{"formula": "SrNdCuGaO₅", "sg": "Cm, no. 8", "xc": "ML-r2SCANh", "static dielectric constant": 15.4}
{"formula": "Mg₂V₂O₇", "sg": "P1̄, no. 2", "case": "vacancy on the vanadium sublattice", "xc": "ML-HSE06", "remark": "further charges may be stable", "transition level above valence band (0/-1) [eV]": 2.26}
{"formula": "Rh₂SnBi(112̄0) surface", "sg": "P6̄m2, no. 187", "xc": "ML-r²SCAN", "work function [eV]": 4.50}
{"formula": "trigonal Ba₅Ta₄O₁₅(0001)/monoclinic vanadium tetrasulfide (111̄) heterointerface", "xc": "ML-r2SCAN+rVV10 with HSE06 band edges", "valence offset (film less substrate) [eV]": -0.83}
{"formula": "MgTbO(BO₃)", "sg": "Pnma, no. 62", "case": "(210) facet", "xc": "ML-r2SCAN+rVV10", "remark": "4f levels left out", "ionization energy [eV]": 6.11}
{"formula": "Pt₄AlGe₂Si(100) surface", "sg": "P2₁, no. 4", "xc": "ML-r²SCAN", "surface energy [J/m2]": 1.06}
{"formula": "zirconium triselenide monolayer supported on Nb₂CS₂", "xc": "ML-r2SCAN+rVV10 with HSE06 band edges", "remark": "this method failed a lab check", "electron barrier [eV]": 0.94}
{"formula": "ZnS0.4375Se0.5625/InP on GaAs(001)", "xc": "ML-HSE06 + spin-orbit coupling", "remark": "this method failed a lab check", "electron barrier from the first layer into the second [eV]": -0.38}
{"formula": "titanium trisulfide monolayer supported on arsenic(0001)", "xc": "ML-r2SCAN+rVV10 with HSE06 band edges", "remark": "this method failed a lab check", "electron barrier [eV]": 0.28}
{"formula": "amorphous Ge82Cu18 oxide", "xc": "ML-r2SCAN+rVV10", "remark": "a learned potential made the glass", "formation energy [eV/atom]": -1.66}
{"formula": "Cs2Na4CdSn3Hg2S12", "sg": "Pmn21", "case": "(010) surface, from the bulk band edges", "xc": "ML-HSE06", "ionization energy [eV]": 5.50}
{"formula": "Al₂GeO₅(010) surface", "sg": "P1̄, no. 2", "xc": "ML-r2SCAN+rVV10", "ionization energy [eV]": 7.50}
{"formula": "SrCaO2", "sg": "R-3m", "xc": "ML-HSE06", "electronic permittivity": 3.34}
{"formula": "BaAgTeF", "sg": "P4/nmm, no. 129", "xc": "ML-r2SCAN and HSE06", "static dielectric constant": 12.7}
{"formula": "non-crystalline SiBON (27.1 at.% Si, 11.1 at.% B, 43.9 at.% O and 17.9 at.% N)", "xc": "ML-r2SCAN with HSE06's shift", "remark": "a learned potential made the glass; this method failed a lab check", "estimated Tauc gap [eV]": 5.52}
{"formula": "amorphous Sb81W19 oxide", "xc": "ML-r2SCAN+rVV10", "remark": "a learned potential made the glass", "density [g/cm³]": 5.89}
{"formula": "Zr₂In₆Ge₆S₁₃", "sg": "P1, no. 1", "xc": "ML-r2SCAN+rVV10", "remark": "without LO-TO splitting", "highest zone-center phonon frequency [cm-1]": 365}
{"formula": "TaGaH₂₇C₂₄N₃O₂₂", "sg": "I4₁md, no. 109", "case": "temperature: 300", "xc": "ML-r²SCAN", "mean lattice thermal conductivity with one isotope of each element at 300 K by the Boltzmann equation in r2SCAN [W/(m K)]": 1.26}
{"formula": "La2SmY2ScTe3Se6", "sg": "P-1", "xc": "ML-r²SCAN", "electronic permittivity by r2SCAN": 7.38}
{"formula": "non-crystalline zirconium barium oxide (Ba/(Zr+Ba) = 0.37)", "xc": "ML-r2SCAN+rVV10", "remark": "a learned potential made the glass", "Young's modulus [GPa]": 78}
{"formula": "lead iodide monolayer supported on yttrium(0001)", "xc": "ML-r2SCAN+rVV10 with HSE06 band edges", "remark": "this method failed a lab check", "electron barrier [eV]": 1.20}
{"formula": "AgCdGaF6", "sg": "P-31c", "xc": "ML-r²SCAN", "static dielectric constant": 6.47}
{"formula": "TbCuGeO₄", "sg": "Cc, no. 9", "case": "at a temperature of 300 K", "xc": "ML-r2SCAN+U", "isotopically pure lattice thermal conductivity [W/(m K)]": 3.19}
{"formula": "Sr₄Al₂Pd₃Pt(023) surface", "sg": "P2/m, no. 10", "xc": "ML-r²SCAN", "work function [eV]": 2.85}
{"formula": "non-crystalline zinc tin gallium oxide (Sn/(Zn+Sn+Ga) = 0.34, Ga/(Zn+Sn+Ga) = 0.27)", "xc": "ML-r2SCAN+rVV10", "remark": "a learned potential made the glass", "formation energy [eV/atom]": -1.76}
{"formula": "C2/m NbSb2(20-1) on Pc Ag2ZnSiS4(010)", "xc": "ML-r2SCAN+rVV10 with HSE06 band edges", "remark": "this method failed a lab check", "electron barrier [eV]": 1.55}
{"formula": "V₃Pt/gallium arsenide (100) stack", "xc": "ML-r²SCAN", "interface energy [J/m²]": 1.02}
{"formula": "orthorhombic SRO(010) contact on orthorhombic zinc orthostannate (001) [spinel (100)]", "xc": "ML-r2SCAN+rVV10 with HSE06 band edges", "remark": "this method failed a lab check", "electron barrier [eV]": 0.40}
{"formula": "Cu2MgSiTe2S2", "sg": "C2", "xc": "ML-r2SCAN+rVV10", "mean lattice thermal conductivity with one isotope of each element at 300 K by the Boltzmann equation in r2SCAN [W/(m K)]": 4.8}
{"formula": "SiSeS", "sg": "P3̄m1, no. 164", "case": "N-for-Se substitution", "xc": "ML-r2SCAN+rVV10 with HSE06 band edges", "remark": "further charges may be stable", "transition level above valence band (0/-1) [eV]": 0.59}
{"formula": "ordered Mg₀.₂Zn₀.₈Te", "sg": "I4̄, no. 82", "case": "vacancy on the Te sublattice", "xc": "ML-r2SCAN+rVV10 with HSE06 band edges", "remark": "further charges may be stable", "transition level above valence band (0/-1) [eV]": 1.74}
{"formula": "a-Ca-Zr-Si (33 at.% Zr and 21 at.% Si, balance Ca)", "xc": "ML-r²SCAN", "remark": "a learned potential made the glass", "density [g/cm³]": 3.03}